Output of a DFT surrogate for materials that may not exist.

Formula, Space group, Functional, Intraband plasma frequency [eV]
Ca2InGa2, "I4/mmm, no. 139", ML-DFT-r2SCAN, 4.25